Estimates, from a fitted model

Columns: ML-estimated fundamental band gap [electronvolts]; ML-estimated coefficient of linear thermal expansion [10⁻⁶/K]; ML-estimated static dielectric constant; ML-estimated thermal conductivity [W/(m K)]; ML-estimated Debye temperature [kelvin]
K2 O10 Ti3 Y2, 3.37, 11, 80, 2.28, 545
Mg1 Se4 Sr2 Zn1, 2.82, 16, 12, 1.02, 253
PI2.4Cl0.6, 2.67, 33, 7.3, 0.78, 108
orthorhombic La0.6Sr0.4CoO3 (#62), 0.52, 12, 22, 4.33, 441
B0.9Se0.1, 3.14, 5.8, 8, 43.6, 993
BaYGe0.25Si3.75N7, 4.77, 5.2, 14, 5.2, 653
GaTa4Se7.2Te0.8, 0.07, 10, 16, 1.26, 213
orthorhombic La0.85Nd0.15ZrO3 (#62), 2.49, 10, 21, 11.2, 443
ZnCu3Ti3.76Sn0.24O12, 1.81, 10, 120, 2.91, 574
Er0.99Gd0.01Ni0.96Sb, 0.17, 12, 19, 3.33, 314
Br1 Na3 S4 W1, 3.03, 28, 6.4, 1.05, 187
Ag0.95Cu0.05V6S8, 0.44, 12, 14, 2.08, 346
CIrGe, 0.99, 6.4, 20, 17.0, 311
Mn2Si0.4Ge0.6O4, 4.16, 9, 11, 2.84, 496
B5 Li3 O10 Zn1, 4.69, 17, 6.6, 2.91, 545
Mg3 N3 Tb1, 2.77, 10, 18, 5.4, 581